Estimated by a model fitted to DFT

## 4H-SiC, complex of boron at a silicon site and chlorine on the silicon site
ML-estimated HSE06 results
remark: shallow levels aren't counted
energy of the +1/0 transition above the valence band top: 1.73 eV

## Hf0.5Zr0.5O2 in hafnia's polar orthorhombic form, with Hf and Zr in alternate (001) planes, single La atom replacing Hf paired with Sc on the Hf sublattice at nearest-neighbour distance
surrogate HSE06 results
remark: shallow levels aren't counted
+2/+1 ionization level above the VBM: 0.44 eV

## α-quartz SiO2, complex of a lithium interstitial and an extra, interstitial sodium atom
surrogate HSE06 results
remark: shallow levels aren't counted
+2/0 level, VBM-referenced: 5.12 eV

## polar orthorhombic HfO2, complex of the Lu-on-Hf substitution and the F_i defect at nearest-neighbour separation
estimated HSE06 results
remark: shallow levels aren't counted
0/-1 level, VBM-referenced: 1.09 eV

## α-Al2O3, substitutional fluorine on the oxygen sublattice paired with sulfur replacing an oxygen atom
estimated HSE06 results
remark: shallow levels aren't counted
thermodynamic charge transition level (+3/+2) from the valence band: 1.27 eV

## wurtzite GaN in P63mc, Be on Ga's site next to interstitial Ga
ML-estimated HSE06 results
remark: shallow levels aren't counted
ε(+2/0) referenced to the valence band edge: 2.94 eV

## InGaZnO4 in P2/m, Sc on the In sublattice next to the Mg-on-Zn substitution, an ordered alloy
ML-estimated HSE06 results
remark: shallow levels aren't counted
transition level above valence band (+1/0): 0.02 eV